amorphous Si52La33Al15 oxynitride with 14% N by ML-DFT (r2SCAN) (remark: a learned potential made the glass) → energy of formation (E<sub>form</sub>) -2.96 eV per atom